Estimates for ideal, clean interfaces

Compound, Method, Remark, W_sep [J m-2]
Ir4Si5 (001) on a Co2MnSi (110) substrate, ML-predicted r²SCAN+rVV10, -, 3.25
Ta6S (100) on an IrF3 (01-12) substrate, ML-predicted r²SCAN+rVV10, this method failed a lab check: work of separation, 3.3
Mo3B2 (100) on a CuInTe2 (001) substrate, ML-predicted r²SCAN+rVV10, this method failed a lab check: work of separation, 2.67
TaIr3 (111) on a Ti (10-10) substrate, ML-predicted r²SCAN+rVV10, -, 5.32
Pm-3m CuAu3(100) on Pnma Sr3SiO(100), ML-predicted r²SCAN+rVV10, this method failed a lab check: work of separation, 2.22
Pnma IrSi(101) on Cmcm ZrGe2(021), ML-predicted r²SCAN+rVV10, -, 2.16
Ti6Ge5 (011) on a Dy (0001) substrate, ML-predicted r²SCAN+rVV10, -, 2.71
P3221 SiO2(01-11) on Fm-3m Rb2PtCl6(100), ML-predicted r²SCAN+rVV10, -, 0.2
TaIr3 (100) on a CsPbCl3 (110) substrate, ML-predicted r²SCAN+rVV10, this method failed a lab check: work of separation, 1.04
β-NaFeO2-type LiGaO2 (010) covered by TiAl (101), ML-predicted r²SCAN+rVV10, this method failed a lab check: a work of adhesion's change between two substrates, 2.32
Ru2Si (010) on a K (100) substrate, ML-predicted r²SCAN+rVV10, -, 1.27
Nb5Se4 (100) on an YNi2 (100) substrate, ML-predicted r²SCAN+rVV10, -, 1.57